Machine-learning estimates, not calculations

theta-Al2O3, nearest-neighbour pair of a single N atom replacing O and the Y_Al substitutional defect by ML-HSE06 (remark: shallow levels aren't counted) -> transition level below conduction band (+4/+3) 6.52 eV
polar orthorhombic HfO2, 1NN complex of the Ni_i defect with Zr at a site normally held by Hf by estimated HSE06 -> binding energy of the complex formed via Zr_Hf(0) + Ni_i(0) → Zr_Hf–Ni_i(0) 0.12 eV
4H-SiC, nearest-neighbor pair of a C_i interstitial and substitutional Ti on the Si sublattice by ML-HSE06 -> energy gain upon Ti_Si(0) + C_i(+2) → Ti_Si–C_i(+2) 0.91 eV
α-GaN, C_N substitutional defect and interstitial F side by side by surrogate HSE06 -> pair binding energy at total charge -1 0.63 eV
silicon, complex of an extra, interstitial cobalt atom and a manganese interstitial by estimated HSE06 -> binding energy in the neutral charge state 0.75 eV
wurtzite AlN in P63mc, B_Al-O_N complex by ML-HSE06 -> association energy for B_Al(0) + O_N(+1) → B_Al–O_N(+1) 0.73 eV
C in Fd-3m, Be on C's site next to interstitial vanadium (V, which isn't a vacancy) by surrogate HSE06 -> E_b (energy cost of separating the pair) for Be(C) (q = -2) + vanadium(i) (q = +1) → (Be(C)-vanadium(i)) (q = -1) 3.72 eV
monoclinic ZrO2, Fe on Zr's site next to Nb on Zr's site by surrogate HSE06 -> association energy for Fe_Zr(+1) + Nb_Zr(+1) → Fe_Zr–Nb_Zr(+2) -0.11 eV